Surrogate-model predictions

Sn(100) on N-ended Ta2N(11−21) (ε-Fe2N structure) | ML-predicted r²SCAN+rVV10 (remark: this method has passed no lab check, and failed one on pairs that react) | interfacial work of separation: 1.09 J/m^2
MnS(100) covered by Na(100) | ML-predicted r²SCAN+rVV10 (remark: this method failed a lab check: work of separation) | interfacial work of separation: 0.63 J/m^2
F-43m SiC(110) on Cmcm CaPtO3(110) | ML-predicted r²SCAN+rVV10 | interfacial work of separation: 3.94 J/m^2
SnS2(0001) covered by GeS(100) | ML-predicted r²SCAN+rVV10 | interfacial work of separation: 0.35 J/m^2
Ba2BiSbO6(01-12) covered by VP(10-10) | ML-predicted r²SCAN+rVV10 (remark: this method failed a lab check: work of separation) | interfacial work of separation: 1.12 J/m^2
Li(110) covered by CuAl2(211) | ML-predicted r²SCAN+rVV10 | interfacial work of separation: 1.84 J/m^2
LiF(100) covered by ZnAs2(100) | ML-predicted r²SCAN+rVV10 | interfacial work of separation: 0.19 J/m^2
TiW(110) [bcc (110)] covered by ThGe(100) | ML-predicted r²SCAN+rVV10 | interfacial work of separation: 3.05 J/m^2
KLaO2(0001) covered by TiAl3(001) | ML-predicted r²SCAN+rVV10 (remark: this method failed a lab check: work of separation) | interfacial work of separation: 0.56 J/m^2
RuO2(101) covered by CrB4(100) | ML-predicted r²SCAN+rVV10 | interfacial work of separation: 3.47 J/m^2
MnTe(0001) covered by rhombohedral Al2O3(0001) | ML-predicted r²SCAN+rVV10 | interfacial work of separation: 0.34 J/m^2
Rh(001)/Sr-terminated SrSnO3(010) (orthorhombic perovskite structure) | ML-predicted r²SCAN+rVV10 (remark: this method failed a lab check: a work of adhesion's change between two substrates) | interfacial work of separation: 1.23 J/m^2
P63/mmc Mg(10-10) on Fm-3m SrO(100) | ML-predicted r²SCAN+rVV10 (remark: this method failed a lab check: work of separation) | interfacial work of separation: 0.64 J/m^2
PrHg(111) covered by In(110) | ML-predicted r²SCAN+rVV10 | interfacial work of separation: 1.85 J/m^2
RbLuO2(10-14) covered by LaZn(110) | ML-predicted r²SCAN+rVV10 (remark: this method failed a lab check: work of separation) | interfacial work of separation: 0.87 J/m^2
Sb2Se3(101) covered by ThRh3(110) | ML-predicted r²SCAN+rVV10 (remark: this method failed a lab check: work of separation) | interfacial work of separation: 2.77 J/m^2
K(110)/PbO(001) (litharge structure) | ML-predicted r²SCAN+rVV10 (remark: this method failed a lab check: a work of adhesion's change between two substrates) | interfacial work of separation: 0.32 J/m^2
Sr2NI(0001) covered by YCu5(10-10) | ML-predicted r²SCAN+rVV10 (remark: this method failed a lab check: work of separation) | interfacial work of separation: 0.56 J/m^2
Cu3NbSe4(110) covered by SrNbO3(010) | ML-predicted r²SCAN+rVV10 (remark: this method failed a lab check: work of separation) | interfacial work of separation: 0.95 J/m^2
CaS(100) covered by BAs(110) | ML-predicted r²SCAN+rVV10 | interfacial work of separation: 0.36 J/m^2
BaTe(100) covered by Bi2Se3(0001) | ML-predicted r²SCAN+rVV10 | interfacial work of separation: 0.34 J/m^2
SrAgP(10-12) covered by Ti3B4(001) | ML-predicted r²SCAN+rVV10 (remark: this method failed a lab check: work of separation) | interfacial work of separation: 1.87 J/m^2
Nb3S4(10-10) covered by Ru(10-11) | ML-predicted r²SCAN+rVV10 | interfacial work of separation: 2.6 J/m^2
cubic Pr2O3(110) covered by GaP(110) | ML-predicted r²SCAN+rVV10 | interfacial work of separation: 1.53 J/m^2
Cu2ZnSnS4(100) covered by NaN3(01-12) | ML-predicted r²SCAN+rVV10 | interfacial work of separation: 0.21 J/m^2
La(001)/HfO2(210) (polar orthorhombic hafnia structure) | ML-predicted r²SCAN+rVV10 (remark: this method failed a lab check: a work of adhesion's change between two substrates) | interfacial work of separation: 1.74 J/m^2
K3AuO(100) covered by MgIn2S4(100) | ML-predicted r²SCAN+rVV10 | interfacial work of separation: 0.77 J/m^2
K2Te(110) covered by CuGaSe2(110) | ML-predicted r²SCAN+rVV10 | interfacial work of separation: 0.57 J/m^2
ScB12(111) covered by TaC(100) | ML-predicted r²SCAN+rVV10 | interfacial work of separation: 3.15 J/m^2
Pb(001)/NbO(110) (niobium monoxide structure) | ML-predicted r²SCAN+rVV10 (remark: this method has passed no lab check, and failed one on pairs that react) | interfacial work of separation: 1.79 J/m^2
tetragonal HfO2(101) covered by TiH2(101) | ML-predicted r²SCAN+rVV10 (remark: this method failed a lab check: work of separation) | interfacial work of separation: 1.06 J/m^2
Pd2B(010) covered by Mo2C(010) | ML-predicted r²SCAN+rVV10 | interfacial work of separation: 3.32 J/m^2